Q: What does ML-r²SCAN+rVV10 give for glassy 91.6HfO₂–3.2Nb₂O₅–2.1Y₂O₃–3.2SiO₂ (mol%) (remark: a learned potential made the glass)?
A: The Young's modulus is 143 GPa.

Q: What does ML-r2SCAN give for melt-quenched amorphous Fe₅₅B₃₀Hf₁₅ (remark: a learned potential made the glass; the modulus is about 15% above a fully relaxed glass's)?
A: The Young's modulus is 179 GPa.

Q: What does ML-r²SCAN+rVV10 give for amorphous Ag28In48Te24 (remark: a learned potential made the glass)?
A: The Young's modulus is 39.6 GPa.

Task: estimate the ML-r²SCAN+rVV10 result for glassy 60.6Ta₂O₅–17.3B₂O₃–14.4Al₂O₃–7.7TiO₂ (mol%) (remark: a learned potential made the glass).
Answer: Young's modulus 85 GPa

Q: What does ML-r2SCAN give for amorphous Co54Ni32Ta14 (remark: a learned potential made the glass; the modulus is about 15% above a fully relaxed glass's)?
A: The Young's modulus is 157 GPa.

Task: estimate the ML-r²SCAN+rVV10 result for amorphous Ir68P32 oxide (remark: a learned potential made the glass).
Answer: Young's modulus 72 GPa

Q: What does ML-r²SCAN+rVV10 give for glassy 63.4HfO₂–24.2Y₂O₃–12.4TiO₂ (mol%) (remark: a learned potential made the glass)?
A: The Young's modulus is 132 GPa.

Task: estimate the ML-r²SCAN+rVV10 result for amorphous Ge46P16Te38 (remark: a learned potential made the glass).
Answer: Young's modulus 34.8 GPa

Task: estimate the ML-r2SCAN result for melt-quenched amorphous Co₄₇Fe₄₂B₁₁ (remark: a learned potential made the glass; the modulus is about 15% above a fully relaxed glass's).
Answer: Young's modulus 163 GPa

Task: estimate the ML-r²SCAN+rVV10 result for glassy Hf₀.₈₄Al₀.₁₆O₁.₇₂₅N₀.₁₃ (remark: a learned potential made the glass).
Answer: Young's modulus 157 GPa

Q: What does ML-r²SCAN+rVV10 give for amorphous Zr86Y14 oxide (remark: a learned potential made the glass)?
A: The Young's modulus is 138 GPa.

Task: estimate the ML-r²SCAN+rVV10 result for glassy Bi₁₇As₁₆Te₆₇ (remark: a learned potential made the glass).
Answer: Young's modulus 20.4 GPa

Task: estimate the ML-r²SCAN+rVV10 result for glassy Co₆₃N₃₇ (density 2.579 g/cm³) (remark: a learned potential made the glass).
Answer: Young's modulus 203 GPa

Q: What does ML-r²SCAN+rVV10 give for glassy 70.1SiO₂–29.9Na₂O (mol%) (remark: a learned potential made the glass)?
A: The Young's modulus is 49.8 GPa.

Q: What does ML-r2SCAN give for amorphous Ti47W39Hf14 (remark: a learned potential made the glass; the modulus is about 15% above a fully relaxed glass's)?
A: The Young's modulus is 113 GPa.

Q: What does ML-r2SCAN give for melt-quenched amorphous Co₉₀Pd₁₀ (remark: a learned potential made the glass; the modulus is about 15% above a fully relaxed glass's)?
A: The Young's modulus is 143 GPa.